These calculated values have been blurred a little, so none is exact.

[approximate r2SCAN+rVV10] The energy per unit area to separate the interface into unrelaxed slabs for single-layer MoSi₂N₄/RhTe₂ is 0.30 J/m2.
Estimated energy per unit area to separate the interface into unrelaxed slabs for single-layer phosphorene/Ti(101̄1) (remark: the sheet didn't stay whole) (approximate r2SCAN+rVV10): about 6.61 J/m2.
Approximate r2SCAN | MnRe/a-ZrO₂ (remark: a learned potential made the glass) | work per unit area to separate the interface without relaxation | about 3.30 J/m2
We consider crystalline Nb₃Ru/a-HfO₂ (remark: a learned potential made the glass), for which the approximate r2SCAN work per unit area to separate the interface without relaxation is about 3.26 J/m2.
If you need the energy per unit area to separate the interface into unrelaxed slabs for single-layer WSe₂/Ti(101̄1), approximate r2SCAN+rVV10 gives 1.48 J/m2.
